Neural-network predictions for real and hypothetical materials (not simulated directly).

When Ag9 Au1 Ca3 I6 In7 in P4/mmm is calculated with ML-DFT-r2SCAN, the plasma frequency ωp is 3.35 eV. We ran ML-r²SCAN+rVV10 on non-crystalline Te-S (19 at.% S, balance Te) (remark: a learned potential made the glass) and found that its volumetric mass density is 5.29 g cm⁻³.